| crystal | symmetry | functional | mean sound speed [km s⁻¹] |
|---|---|---|---|
| Mo7ZrSe4O12 | #2 | ML-r²SCAN+rVV10 | 3.0 |